ML-r2SCAN with HSE06 band edges predicts that As on the Si site (AsSi) in monoclinic Ag2CdS2Se2Si (space group C2) (remark: further charges may be stable) has an acceptor level (0/-) above E_v of 1.3 eV. ML-HSE06 gives Ga on the Ge site (GaGe) in rhombohedral GeTe (space group R3m) (remark: further charges may be stable) an acceptor level (0/-) above E_v of 0.1 eV.